Within ML-r2SCAN+rVV10 with HSE06 band edges, cubic TmMg(110)/rhombohedral AlF₃(01-12) (remark: this method failed a lab check; 4f levels left out) is found to have a Schottky barrier height for electrons of 2.68 eV. Within ML-r2SCAN+rVV10 with HSE06 band edges, Cmcm ZrSi(111) on Aea2 Si2CN4(100) (remark: this method failed a lab check) is found to have a Schottky barrier height for electrons of 3.08 eV. I4/mcm Pt3Ge(112) on Imma Zn2SnO4(101) [spinel (111)] was studied in ML-r2SCAN+rVV10 with HSE06 band edges (remark: this method failed a lab check), where its Schottky barrier height for electrons equals 0.49 eV. orthorhombic HfSi₂(021)/cubic CaF₂(110) was studied in ML-r2SCAN+rVV10 with HSE06 band edges (remark: this method failed a lab check), where its Schottky barrier height for electrons equals 3.49 eV. Within ML-r2SCAN+rVV10 with HSE06 band edges, 1T-PtTe₂(0001)/tetragonal ZrO₂(100) (remark: this method failed a lab check) is found to have a Schottky barrier height for electrons of 3.18 eV. cubic Mo₃Si(111)/perovskite YCrO₃(001) was studied in ML-r2SCAN+rVV10 with HSE06 band edges (remark: this method failed a lab check), where its Schottky barrier height for electrons equals 1.93 eV. delafossite PtCoO₂(11-20)/cubic SrS(100) was studied in ML-r2SCAN+rVV10 with HSE06 band edges (remark: this method failed a lab check), where its Schottky barrier height for electrons equals 1.67 eV. cubic Mo₃Ge(100)/hexagonal AgCoO₂(10-10) was studied in ML-r2SCAN+rVV10 with HSE06 band edges (remark: this method failed a lab check), where its Schottky barrier height for electrons equals 1.17 eV. 413 MAX phase AlTi₄N₃(0001)/cubic Y₂O₃(110) was studied in ML-r2SCAN+rVV10 with HSE06 band edges (remark: this method failed a lab check), where its Schottky barrier height for electrons equals 1.09 eV. Within ML-r2SCAN+rVV10 with HSE06 band edges, P4/mmm MnIr(112) on Pnma BaCu2Se2(101) (remark: this method failed a lab check) is found to have a Schottky barrier height for electrons of 1.03 eV. Within ML-r2SCAN+rVV10 with HSE06 band edges, cubic YB₆(111)/rhombohedral Al₂O₃(0001) (remark: this method failed a lab check) is found to have a Schottky barrier height for electrons of 4.26 eV. Within ML-r2SCAN+rVV10 with HSE06 band edges, hexagonal Ti(10-11)/rhombohedral PrAlO₃(0001) (remark: this method failed a lab check; 4f levels left out) is found to have a Schottky barrier height for electrons of 1.00 eV. monoclinic TaSb₂(10-1)/sodalite-type Ca₄Al₆O₁₃(100) was studied in ML-r2SCAN+rVV10 with HSE06 band edges (remark: this method failed a lab check), where its Schottky barrier height for electrons equals 2.75 eV. Within ML-r2SCAN+rVV10 with HSE06 band edges, Pnma PtSi(101) on Fd-3m ZnGa2O4(110) (remark: this method failed a lab check) is found to have a Schottky barrier height for electrons of 1.05 eV. Pnma NiSi(001) on C2/c BiVO4(010), fit 3 was studied in ML-r2SCAN+rVV10 with HSE06 band edges (remark: this method failed a lab check), where its Schottky barrier height for electrons equals 0.30 eV. B2 TiTc(110)/tetragonal CaHI(001) was studied in ML-r2SCAN+rVV10 with HSE06 band edges (remark: this method failed a lab check), where its Schottky barrier height for electrons equals 0.74 eV. Within ML-r2SCAN+rVV10 with HSE06 band edges, AlB2-type YSi₂(11-20)/trigonal La₂O₃(01-11) (remark: this method failed a lab check) is found to have a Schottky barrier height for electrons of 1.75 eV. rock-salt TbAs(100)/cubic CeO₂(111) was studied in ML-r2SCAN+rVV10 with HSE06 band edges (remark: this method failed a lab check; 4f levels left out), where its Schottky barrier height for electrons equals 0.74 eV. α-W(110)/monoclinic In₂Ge₂O₇(010) was studied in ML-r2SCAN+rVV10 with HSE06 band edges (remark: this method failed a lab check), where its Schottky barrier height for electrons equals -0.02 eV. P4/mmm BaNb7O9(001) on Fm-3m ZnO(100) was studied in ML-r2SCAN+rVV10 with HSE06 band edges (remark: this method failed a lab check), where its Schottky barrier height for electrons equals -0.05 eV. CsCl-type HoHg(110)/β-Mg₂V₂O₇(001) was studied in ML-r2SCAN+rVV10 with HSE06 band edges (remark: this method failed a lab check; 4f levels left out), where its Schottky barrier height for electrons equals 0.41 eV. tetragonal FePt(001)/cubic YN(100) was studied in ML-r2SCAN+rVV10 with HSE06 band edges (remark: this method failed a lab check), where its Schottky barrier height for electrons equals -0.13 eV. tetragonal Zr₃Ge(110)/orthorhombic Sr₂Sn(100) was studied in ML-r2SCAN+rVV10 with HSE06 band edges (remark: this method failed a lab check), where its Schottky barrier height for electrons equals 0.08 eV. Within ML-r2SCAN+rVV10 with HSE06 band edges, D88 Ti₅Si₃(10-10)/tetragonal BaTiO₃(210) (remark: this method failed a lab check) is found to have a Schottky barrier height for electrons of 0.00 eV. Within ML-r2SCAN+rVV10 with HSE06 band edges, Cmcm VB(010) on P212121 BaGeO3(001) (remark: this method failed a lab check) is found to have a Schottky barrier height for electrons of 0.18 eV. Within ML-r2SCAN+rVV10 with HSE06 band edges, tetragonal YSi₂(103)/trigonal GaPO₄(0001) (remark: this method failed a lab check) is found to have a Schottky barrier height for electrons of 2.06 eV. Within ML-r2SCAN+rVV10 with HSE06 band edges, orthorhombic Fe₃Al₂Si₄(010)/monoclinic V₂O₅(001) (remark: this method failed a lab check) is found to have a Schottky barrier height for electrons of 0.30 eV. cubic HfW₂(100)/monoclinic Ga₂O₃(100) was studied in ML-r2SCAN+rVV10 with HSE06 band edges (remark: this method failed a lab check), where its Schottky barrier height for electrons equals 0.14 eV. monoclinic NbSb₂(20-1)/cubic K₂Pt(111) was studied in ML-r2SCAN+rVV10 with HSE06 band edges (remark: this method failed a lab check), where its Schottky barrier height for electrons equals 1.13 eV. cubic Fe(110)/orthorhombic GeS(100) was studied in ML-r2SCAN+rVV10 with HSE06 band edges (remark: this method failed a lab check), where its Schottky barrier height for electrons equals 0.66 eV. P4/mmm TiAl(110) on P-3m1 Mg3Sb2(10-11) was studied in ML-r2SCAN+rVV10 with HSE06 band edges (remark: this method failed a lab check), where its Schottky barrier height for electrons equals 0.03 eV. tetragonal Ta₂B(001)/triclinic HfZrO₄(110) [baddeleyite (110)] was studied in ML-r2SCAN+rVV10 with HSE06 band edges (remark: this method failed a lab check), where its Schottky barrier height for electrons equals 1.10 eV.